{"formula": "rhombohedral Mo4C2Bi", "sg": "No. 166", "xc": "ML-r2SCAN", "solar absorptance of an opaque sample [%]": 36.9}
{"formula": "Sc2CrAuC", "sg": "P4/mmm", "xc": "ML-r2SCAN", "solar absorptance of an opaque sample [%]": 51.1}
{"formula": "orthorhombic TiGa2Sn2", "sg": "No. 69", "xc": "ML-r2SCAN", "solar absorptance of an opaque sample [%]": 32.6}
{"formula": "LaMg2CuAu4", "sg": "P4332", "xc": "ML-r2SCAN", "solar absorptance of an opaque sample [%]": 32.0}
{"formula": "orthorhombic CaPdAl4", "sg": "No. 63", "xc": "ML-r2SCAN", "solar absorptance of an opaque sample [%]": 33.0}
{"formula": "monoclinic Ca2Cu2Si", "sg": "No. 15", "xc": "ML-r2SCAN", "solar absorptance of an opaque sample [%]": 41.6}
{"formula": "SrAg6Ge2", "sg": "C2/m", "xc": "ML-r2SCAN", "solar absorptance of an opaque sample [%]": 38.3}
{"formula": "tetragonal SrRh2Ni2", "sg": "No. 139", "xc": "ML-r2SCAN", "solar absorptance of an opaque sample [%]": 36.8}
{"formula": "hexagonal Ba28Al2Zn7Co7BiRh16", "sg": "No. 187", "xc": "ML-r2SCAN+rVV10", "solar absorptance of an opaque sample [%]": 50.8}
{"formula": "Ba2SrIn2", "sg": "P-3m1", "xc": "ML-r2SCAN", "solar absorptance of an opaque sample [%]": 44.8}
{"formula": "rhombohedral MoCo3Ni3", "sg": "No. 146", "xc": "ML-r2SCAN", "solar absorptance of an opaque sample [%]": 33.1}
{"formula": "Ti3PS8", "sg": "R-3m", "xc": "ML-r2SCAN+rVV10", "solar absorptance of an opaque sample [%]": 66.3}